Estimates, from a fitted model

Columns: ML-estimated bulk modulus [GPa]; ML-estimated Debye temperature [kelvin]; ML-estimated total thermal conductivity [W/(m K)]; ML-estimated highest phonon frequency [THz]
F5NdPd, 65, 300, 2.04, 16.8
ISeTl, 18, 110, 0.431, 6.23
CaTbTi2O8 (space group Pbca), 150, 520, 1.55, 25.0
BF, 5.1, 210, 5.1, 43.4
Ca0.9988Sr0.0012GeTe3, 28, 170, 0.77, 7.99
CInV2, 170, 480, 28.4, 19.5
Mo3Sb5.61Te1.39, 110, 280, 3.85, 7.93
B5Er3O12, 190, 640, 7.4, 36.8
KNi2Zr4, 60, 230, 7.8, 7.91
Br7Cd2Cs3, 16, 130, 0.447, 5.48
Y0.99La0.01As0.994P0.006O4, 140, 490, 9.8, 26.6
Mn0.55Cu0.45Pt3, 230, 270, 37.3, 6.76
BY2, 64, 310, 16.7, 13.8
Cu1.88Ni0.12O, 120, 200, 3.72, 18.7
RbAs3PbO9, 47, 300, 1.70, 27.9
TmPt2P2, 170, 250, 16.5, 13.9
CrGePd4, 160, 300, 10.5, 7.24
B2Ir, 310, 420, 38.6, 25.1
Li0.83Ge0.17, 26, 410, 7.6, 12.3
Mo3C, 300, 530, 34.4, 17.2
NaCrSi1.98Mn0.02O6, 130, 690, 5.6, 31.5
H4IO6PV4, 70, 380, 3.52, 59.0
KOTi, 49, 350, 3.92, 14.9
ordered TiSi0.5Sn0.5, 120, 420, 16.2, 12.5